Machine-learning estimates for materials that may not exist:

compound  functional  remark  electron injection barrier [eV]
NbN(100)/1L-InSe contact  ML-r2SCAN+rVV10 with HSE06 band edges  this method failed a lab check  0.27
Al(110)/1L-WSSe (S side down) contact  ML-r2SCAN+rVV10 with HSE06 band edges  this method failed a lab check  0.31
Ru(10-11)/1L-InSe contact  ML-r2SCAN+rVV10 with HSE06 band edges  this method failed a lab check  0.98
VSe2/1L-PtTe2 contact  ML-r2SCAN+rVV10 with HSE06 band edges  this method failed a lab check  0.83
TiSe2/1L-PtS2 contact  ML-r2SCAN+rVV10 with HSE06 band edges  this method failed a lab check  1.18
Ti2CCl2/1L-InSe contact  ML-r2SCAN+rVV10 with HSE06 band edges  this method failed a lab check  0.70
ZrC(100)/1L-HfSe2 contact  ML-r2SCAN+rVV10 with HSE06 band edges  this method failed a lab check  0.17
monolayer MoTe2 on AuIn2(111)  ML-r2SCAN+rVV10 with HSE06 band edges  this method failed a lab check  0.53